Machine-learning estimates (not first-principles results).

We ran ML-r²SCAN+rVV10 on a-Zn0.51Sc0.49O1.245 (remark: a learned potential made the glass) and found that its per-atom formation energy is -2.7 eV atom⁻¹. We ran ML-r²SCAN+rVV10 with HSE06 band edges on holmium-site manganese in cesium holmium cadmium telluride (CsHoCdTe3) in Cmcm (remark: further charges may be stable; 4f levels left out) and found that its (0/−) charge transition level above the VBM is 0.4 eV. We ran ML-HSE06 on the (11-20) surface of InFeP2 in R3m (from the bulk band edges) and found that its E_vac − E_VBM is 5.4 eV. When Cs2Ni(SeO4)2·6H2O in P21/c is calculated with ML-HSE06, the estimated bandgap is 5.6 eV. When the Zr (10-11)/TaRu (101) interface, fit 3 is calculated with ML-r²SCAN+rVV10 (remark: this method failed a lab check), the work of interfacial separation is 4.4 J/m^2. When the (110) surface of GaZrO4 in I41md is calculated with ML-r²SCAN, the surface formation energy is 0.8 J/m^2. When ML BiOI contacted by Y (0001) is calculated with ML-r²SCAN+rVV10, the work of adhesion W_adh for rigid separation is 1.3 J/m^2. We ran ML-r²SCAN+rVV10, without spin-orbit coupling, over all directions on indium sulfide (In4S3) in Cmc21 and found that its electron band mass is 0.3 m_e. We ran ML-r²SCAN on CaNbF7 in C2 (remark: without LO-TO splitting) and found that its top zone-centre optical mode is 683 cm-1. We ran an ML model of a learned potential on a-As0.21Te0.79 and found that its ρ_mass is 5.7 g/cm³. We ran ML-HSE06 on amorphous Si77Mg23 oxide (remark: a learned potential made the glass) and found that its estimated bandgap energy with band tails included is 5.6 eV. When the (131) face of Mn5Ru3 intermetallic in Cmmm is calculated with ML-RPBE, the RPBE-calculated adsorption energy E_ads for OH is -0.7 eV. We ran ML-HSE06+SOC on the junction between GaAs and GaSb on a (001) In0.75Al0.25As substrate (remark: this method failed a lab check) and found that its E_v(GaAs) - E_v(GaSb) is -0.5 eV. When a-Mg0.11Se0.59S0.3 is calculated with ML-r²SCAN (remark: a learned potential made the glass), the ε(0) is 8. When GaSiFeO5 in Pbam is calculated with ML-HSE06, the estimated bandgap is 3.6 eV. We ran ML-r²SCAN, quasi-harmonic to first order on yttrium titanium nitride (Y2TiN3) in I4/mmm and found that its mean linear thermal expansion coefficient at 300 K from r2SCAN is 10 ppm/°C.